# Predictions of a model fitted to DFT (not simulated directly)

Mg<sub>17</sub>Al<sub>12</sub> (R-3) by ML-DFT-r2SCAN -> shear elastic modulus 26.5 GPa